crystal; space group; theory; density of states at the Fermi energy including spin-orbit interaction [per eV per atom]
Cr3Fe15SnPt27; #75; ML-r2SCAN meta-GGA; 0.567